Surrogate-model predictions

ML-r2SCAN meta-GGA run on Cd1 Mg3 S4 in Pmn2_1 finished: cohesive energy = 3.7 eV/atom
ML-r2SCAN+rVV10 shifted to the HSE06 gap run on K2LiCa3Cd3Sb4Br9 in R-3m finished: efficiency of an ideal solar cell 0.5 μm thick by direct absorption = 20 %
ML-r2SCAN meta-GGA run on Ba8 Ga1 Ge2 in C2/m finished: resistivity times mean free path along worst axis = 163 ×10⁻¹⁶ Ω m²
ML-r2SCAN meta-GGA run on ScTi5N6 in C2/m finished: hydrostatic bulk modulus = 282 GPa
ML-r2SCAN meta-GGA run on Ge1 Pt2 Sn1 Y1 in P4/nmm finished: interband ε2 (0.5 eV) = 47
ML-r2SCAN+rVV10 run on cubic lithium chloride (100) deposited on cubic xenon(111) finished: shortest distance across = 3.8 Å
ML-HSE06 hybrid DFT run on Mn2 O6 Si1 in C2/m finished: net moment = 0.00 μB per atom
ML-r2SCAN meta-GGA run on Al2 Ca1 Hf1 O6 in Pmc2_1, at 300 K finished: lattice thermal conductivity in 100 nm grains = 5 W/(m K)
ML-r2SCAN+rVV10 run on Ba2 Ge1 La1 S5 in Cmc2_1 finished: longitudinal sound speed = 4.1 km/s
ML-r2SCAN meta-GGA run on Ga5 Sn6 in Pmna finished: interband ε2 (0.75 eV) = 121
ML-r2SCAN+U run on B1 Ga1 O3 in R-3c finished: vibrational free energy (600 K) = 29 meV/atom
ML-r2SCAN meta-GGA run on La1 N4 Zr3 in Pm-3m finished: universal anisotropy index = 0.19